ML estimates (not calculations)

| compound | space group | system | theory | remark | result |
|---|---|---|---|---|---|
| PtIn2GeS5 | P-1 | - | ML-r2SCAN+rVV10 | - | formation energy per atom -0.57 eV atom⁻¹ |
| SmPd₂Pb | P6₃/mmc | (101̄2) surface | ML-r2SCAN | - | WF 3.67 eV |
| xenotime-type EuAsO₄ | - | Er replacing Eu, growth conditions giving the lowest defect formation energy | ML-r2SCAN with HSE06 band edges | further charges may be stable | formation energy (E_F = E_g/2) 0.72 eV |
| amorphous La59Te41 oxide | - | - | ML-r2SCAN+rVV10 | a learned potential made the glass | E_form -2.62 eV atom⁻¹ |
| Co (0001) bonded to Ga-terminated Ti₂GaC (0001) | - | - | ML-r2SCAN+rVV10 | this method failed a lab check | W_sep 3.69 J/m2 |
| amorphous Ta63Se27Te10 | - | - | ML-r2SCAN | a learned potential made the glass | static dielectric constant 19.0 |
| amorphous Si77Y14Al9 oxynitride with 38% N | - | - | an ML model of a learned potential | - | density ρ 3.06 g/cc |
| 4H-SiC/a-Ta₀.₉Zr₀.₁O₂.₄₅ interface | - | - | ML-r2SCAN with hybrid band edges | a learned potential made the glass; this method failed a lab check | conduction-band offset ΔE_c (Ta₀.₉Zr₀.₁O₂.₄₅ minus 4H-SiC) 0.34 eV |
| Ti₂CCl₂/single-layer HfSe₂ | - | - | ML-r2SCAN+rVV10 | - | work of adhesion W_adh for rigid separation 0.24 J/m2 |
| Cs₂PdCl₆ | Fm3̄m | - | ML-HSE06 | - | clamped-ion dielectric permittivity ε(∞) 3.34 |
| Ba₃Ho₄O₉ | R32 | (011̄2) surface, from the bulk band edges | ML-r2SCAN | 4f levels left out | valence band maximum below the vacuum level 4.19 eV |
| Al₀.₁₂₅Ga₀.₈₇₅As₀.₅₆₂₅Sb₀.₄₃₇₅–In₀.₀₆₂₅Al₀.₁₂₅Ga₀.₈₁₂₅P₀.₈₇₅Sb₀.₁₂₅ heterointerface, coherently strained to (001)-oriented Zn₀.₇₅Cd₀.₂₅Se | - | - | ML-HSE06 + SOC | this method failed a lab check | valence band offset E_v(Al₀.₁₂₅Ga₀.₈₇₅As₀.₅₆₂₅Sb₀.₄₃₇₅) − E_v(In₀.₀₆₂₅Al₀.₁₂₅Ga₀.₈₁₂₅P₀.₈₇₅Sb₀.₁₂₅) 0.50 eV |
| Mg(SCN)₂ | C2/c | Si replacing N | ML-HSE06 | further charges may be stable | (-/0) CTL above the VBM 2.72 eV |
| NaTaₓNb₁₋ₓO₃ (x = 0.5)–SrSnO₃ heterointerface, coherently strained to (001)-oriented SrTiO₃ | - | - | an ML model of a dielectric-dependent hybrid + SOC | this method failed a lab check | valence band offset E_v(NaTa₀.₅Nb₀.₅O₃) − E_v(SrSnO₃) 0.49 eV |
| a-HfSrOxNy (Hf:Sr = 76:24, O:N = 89:11) | - | - | ML-r2SCAN+rVV10 | a learned potential made the glass | density ρ 8.22 g/cc |
| CoSn₂/H-terminated diamond (001) | - | - | ML-r2SCAN with HSE06 band edges | this method failed a lab check | n-type Schottky barrier height 4.91 eV |
| ZnGaAsS | R3m | C replacing S, growth conditions giving the lowest defect formation energy | ML-r2SCAN with HSE06 band edges | further charges may be stable | formation energy (E_F = E_g/2) 2.20 eV |
| AgNbO₃–KNbₓSb₁₋ₓO₃ (x = 0.25) heterointerface, coherently strained to (001)-oriented KNb₀.₂₅Sb₀.₇₅O₃ | - | - | an ML model of a dielectric-dependent hybrid + SOC | this method failed a lab check | valence band offset E_v(AgNbO₃) − E_v(KNb₀.₂₅Sb₀.₇₅O₃) 1.20 eV |
| KZnInAsP | Pmm2 | - | ML-r2SCAN | - | ε_elec from r2SCAN 8.9 |
| LiBiSe₂ | R3̄m | (101̄4) surface | ML-r2SCAN+rVV10 | - | valence band maximum below the vacuum level 4.92 eV |
| La₂Ni₄Ga₃ | Cmce | - | ML-r2SCAN | - | estimated bandgap 0.00 eV |
| CuNiVO₄ | Imma | - | ML-r2SCAN+rVV10 | - | shear modulus 57 GPa |
| α-Pa (110)/cubic Cu₃TaS₄ (110) stack | - | - | ML-r2SCAN+rVV10 | this method failed a lab check | W_sep 2.00 J/m2 |
| TiSi₇C₈ | P6₃mc | - | ML-r2SCAN | - | formation energy per atom -0.27 eV atom⁻¹ |